Estimated by a model fitted to DFT

At the surrogate HSE level, the W$_\text{Hf}$-Re$_\text{Hf}$ associate in ferroelectric orthorhombic HfO$_{2}$ (remark: shallow levels aren't counted) shows a transition level above valence band (+4/+3) of 2.28 eV. According to ML-predicted HSE, the Ni$_\text{i}$-Ni$_\text{Si}$ associate in Si (remark: shallow levels aren't counted) has a transition level above valence band (0/-1) of 0.8 eV. At the ML-predicted HSE level, the Cu$_\text{i}$-Co$_\text{C}$ associate in 4H-SiC (remark: shallow levels aren't counted) shows a transition level above valence band (+2/+1) of 0.81 eV. At the ML-HSE level, the Ni$_\text{i}$-Na$_\text{i}$ associate in theta-Al$_{2}$O$_{3}$ (remark: shallow levels aren't counted) shows a transition level above valence band (+2/+1) of 3.07 eV.